Estimates, from a fitted model

# ML-estimated band gap [eV]; ML-estimated formation enthalpy [eV per atom]; ML-estimated melting point [K]
ZnH2 4.64, 0.04, 417
FeSb(SeS$_{3}$)$_{3}$ 1.52, -0.15, 569
Zn$_{3}$AsF$_{3}$ 2.39, -1.78, 1121
Mn$_{2}$YbBi$_{2}$ 0.18, -0.36, 1157
Dy$_{4}$Ge(SeO)$_{4}$ 1.59, -2.67, 1746
Na$_{2}$GeFeS$_{4}$ 1.96, -0.93, 1092
Mg$_{5}$(AuO$_{3}$)$_{3}$F 2.49, -1.88, 1535
Rb$_{2}$Ti$_{3}$O$_{7}$ 3.41, -3.05, 1544